Machine-learning estimates, not calculations

I41/amd Sn(100) on C2/m Gd3BiO3(001) / ML-predicted r²SCAN+rVV10 (remark: this method failed a lab check: work of separation) / ideal work of separation (W_sep) 0.87 J m⁻²
Cmcm ScGe2(021) on Pmmn CuTe(001) / ML-predicted r²SCAN+rVV10 / ideal work of separation (W_sep) 0.4 J m⁻²